Output of a DFT surrogate for possibly hypothetical materials (not calculations).

[ML-DFT (r2SCAN)] cubic palladium in Fm-3m, #225, dilute solid solution of magnesium: heat of solution from its element = -2.21 eV